Neural-network predictions (not simulated directly).

With ML-DFT-r2SCAN, we obtain for sodium cobalt oxide (Na14Co4O13) in P2_1/c a r2SCAN band gap without spin-orbit coupling of 1.34 eV.
With ML-DFT-r2SCAN, we obtain for Ba2CaMg2ZnO6 in P4/mmm a highest zone-center longitudinal optical phonon frequency of 714 1/cm.
With ML-DFT-r2SCAN, we obtain for a neutral vacant lead site in intermetallic Tb2Pt2Pb in P4/mbm (μ_Pb at the Pb-rich limit) an unrelaxed formation energy E_f of 2.10 eV.
Calculations on intermetallic MgCrAu6 in P4/mmm with ML-DFT-r2SCAN yield a spin polarization P at the Fermi energy of 4 %.